Estimated by a model fitted to DFT

ML-HSE06 gives a complex of the Zn-on-Be substitution and the Si-on-O substitution at nearest-neighbour separation in wurtzite BeO (P63mc) (remark: shallow levels aren't counted) a transition level above valence band (-2/-4) of 9.15 eV.
ML-estimated HSE06 gives the Sn_Ga-N_i pair in hexagonal GaN a E_B (neutral) of 1.28 eV.
surrogate HSE06 gives Sc on the Si sublattice next to the V_N defect in beta-Si3N4 (P63/m) (remark: shallow levels aren't counted) a transition level above valence band (-1/-2) of 3.85 eV.
ML-predicted HSE06 predicts that W at a site normally held by B with Ga substituting for B as its nearest neighbour in cubic BN (remark: shallow levels aren't counted) has a +1/0 thermodynamic level (from VBM) of 4.15 eV.